At the ML-DFT-r2SCAN level, Y₂ScTaO₇ [Pm, #6] shows a vibrational free energy F_vib at T = 298 K of 38 meV atom⁻¹.